tetragonal BeCu$_2$S$_4$Si (space group I-4, No. 82) was studied in ML-r2SCANh, where its electronic part of the relative permittivity (ε$_{el}$) equals 6.13.